However they are worded, all statements below give machine-learned estimates of the named method's results, not calculations or measurements. Some random noise has been added.

The entry for a layer of TiN(001) on a substrate of Ti-ended 312 MAX-type Ti3AlC2(0001) with O at an areal density of 8.2 nm^-2 sandwiched between them (remark: not checked against measurements) records the ML-predicted r2SCAN interfacial work of separation (both surfaces relaxed, impurity retained by the one that binds it more strongly) as 1.0 J/m2.
The ML-predicted r2SCAN+rVV10 value of the relaxed work of separation (cost per unit area of detaching the film, with the impurity on the more favourable face) for Os(0001) bonded to Fe2P-type Pd2Si(11-21) with 0.38 ML of N in between (remark: this method has passed no lab check, and failed one on pairs that react) is 2.39 J/m².
The ML-predicted r2SCAN+rVV10 value of the relaxed separation energy per unit area for the Ru(0001)/Nb2O5(111) (B-type pentoxide structure) junction incorporating 7.9 atoms of Zr per square nanometre (remark: this method failed a lab check: a work of adhesion's change between two substrates) is 3.7 J/m².
Turning to rock salt-type TiC(001) covered first with Mn at an areal density of 10.7 nm^-2 and then with Tl(0001) (remark: this method has passed no lab check, and failed one on pairs that react), the ML-predicted r2SCAN+rVV10 relaxed work of separation amounts to 2.27 J/m².
Q: What is the ML-predicted r2SCAN work of separation after relaxation for Ir(111) in contact with Ta2O5(110) (B-type pentoxide structure) across an interface containing a sheet density of 1.1e15 Al atoms per cm² (remark: not checked against measurements)? A: 1.7 J/m2.
With the ML-predicted r2SCAN+rVV10 functional, the work of separation after relaxation for the W(110)/WC-ended ζ-Fe2N-type W2C(110) boundary decorated with Al impurities at 8.8e14 cm⁻² (remark: this method has passed no lab check, and failed one on pairs that react) works out to 3.5 J/m².
